Estimated by a model fitted to DFT

SiO2 in P3221, migration of interstitial Fe, α-quartz, charge +3 by ML-estimated r2SCAN => migration energy 0.24 eV
CaF2 in Fm-3m, Sb_i(-1), fluorite-type by estimated r2SCAN => migration enthalpy 0.72 eV
AlAs in F-43m, W in interstitial configuration [+4], zinc-blende by ML-predicted r2SCAN => migration energy 2.04 eV
GaP, Pt atom at an interstitial site with charge 0, zinc-blende by ML-predicted HSE06 => migration energy 0.69 eV
Y2O3 in Ia-3, +2 state of Si_i, bixbyite by ML-r2SCAN => migration barrier 1.64 eV
orthorhombic YF3, Pd atom at an interstitial site in the 0 charge state by estimated r2SCAN => migration barrier 0.66 eV
α-Al2O3, +2 state of Fe_Al + V_Al complex by surrogate HSE06 => migration barrier 2.88 eV
diamond, O interstitial in charge state +2 by surrogate HSE06 => migration energy 4.27 eV
TaN, In_N with a neighbouring V_N, WC-type by surrogate r2SCAN => migration energy 5.31 eV
wurtzite BeO, Hf(i), q = +1 by ML-predicted r2SCAN => energy barrier for diffusion (excluding formation) 1.65 eV
monoclinic ZrO2, Si on interstitial sites [0] by ML-predicted r2SCAN => migration barrier 2.26 eV
GeO2 in P3121, Cr interstitial with charge +1, α-quartz by ML-r2SCAN => rate-limiting migration barrier 0.24 eV
4H-SiC, Mn(Si) diffusing via V(Si) with charge 0 by surrogate r2SCAN => migration energy 4.63 eV
β-Ga2O3, Te in interstitial configuration with charge +2 by ML-predicted r2SCAN => migration enthalpy 0.84 eV
GaN, Mn interstitial carrying total charge +3, wurtzite by ML-predicted r2SCAN => hopping barrier for long-range diffusion 1.35 eV
NiSi2 in Fm-3m, Ru migration by the vacancy mechanism, fluorite-type, on Si's site, paired with a vacancy of Si by ML-estimated r2SCAN => long-range migration barrier 2.03 eV
LiTaO3 in R3c, vacancy-assisted As on O sites (with V_O) carrying total charge +1, rhombohedral by estimated r2SCAN => kinetic barrier to long-range diffusion 2.55 eV
silicon, Sb_Si + V_Si complex in charge state 0 by ML-predicted HSE06 => energy barrier for diffusion (excluding formation) 1.32 eV
fcc Ir, Lu_Ir–V_Ir complex by ML-r2SCAN => migration barrier 2.72 eV
CoSi2 in Fm-3m, Pt migration by the vacancy mechanism, fluorite-type, on Si's site, paired with a vacancy of Si by ML-estimated r2SCAN => migration barrier 1.91 eV
Si2N2O in Cmc21, mobile interstitial Mn in the 0 charge state, orthorhombic by surrogate HSE06 => migration barrier 0.41 eV
TiO2 in I41/amd, vacancy-assisted F on O sites (with V_O) carrying total charge +1, anatase by surrogate r2SCAN => migration barrier 2.31 eV
Hf0.5Zr0.5O2 in hafnia's polar orthorhombic form, with Hf and Zr in alternate (001) planes, interstitial Cu atom, q = +1 by ML-estimated r2SCAN => kinetic barrier to long-range diffusion 1.2 eV
cubic BN, interstitially diffusing Au in charge state -1 by ML-predicted r2SCAN => rate-limiting migration barrier 1.43 eV
MoS2, H(i)(+1), bulk 2H by ML-predicted r2SCAN => activation energy for migration 0.37 eV
Sc2O3 in Ia-3, S interstitial with charge +2, bixbyite by surrogate HSE06 => rate-limiting migration barrier 1.67 eV
WSe2 in P63/mmc, mobile interstitial Hf in charge state 0, bulk 2H by ML-estimated r2SCAN => activation energy for migration 1.8 eV
rock-salt MgO, Se_O + V_O complex in the +2 charge state by ML-r2SCAN => long-range migration barrier 2.8 eV
TaC in Fm-3m, Pd migration by the vacancy mechanism, rock-salt, on Ta's site, paired with a vacancy of Ta by ML-predicted r2SCAN => migration barrier 4.16 eV
ZnS in F-43m, interstitial Li diffusion, zinc-blende, charge +1 by surrogate r2SCAN => energy barrier for diffusion (excluding formation) 0.58 eV
SiGe in F-43m, migration of interstitial Co, ordered zinc-blende, charge -1 by ML-predicted r2SCAN => migration barrier 0.52 eV
zinc-blende ZnTe, interstitially diffusing Sn carrying total charge +2 by surrogate r2SCAN => migration barrier 1.03 eV